| Compound | Symmetry | Functional | Remark | Result |
|---|---|---|---|---|
| BaIn2GeAs4 | P21/c | ML-r2SCAN+rVV10 | - | isotopically pure average lattice thermal conductivity at room temperature (r2SCAN, BTE) 1.4 W m⁻¹ K⁻¹ |
| NbB in contact with GaN (10-10) | - | ML-r2SCAN with HSE06 band edges | this method failed a lab check | Ec − EF at the interface 0.9 eV |